{"compound": "crystalline CrN on amorphous Al2O3", "method": "ML-DFT-r2SCAN", "remark": "a learned potential made the glass; this method failed a lab check", "effective gate work function φm,eff [eV]": 3.99}